ML estimates for materials that may not exist:

Crystal  Symmetry  System  Theory  Result
MgCuAgAl  P4/nmm  -  ML-DFT-r2SCAN  plasma energy 7.31 eV
face-centered cubic Ag  -  isolated Sn solute atom  ML-DFT-r2SCAN  ΔH_sol (elemental solute reference) 0.04 eV